# Values estimated by a neural network for possibly hypothetical materials (not first-principles results)

We ran ML-r2SCAN meta-GGA on V6NbZn5 [Immm, #71] and found that its charge-current spin polarization P_j is -3 %.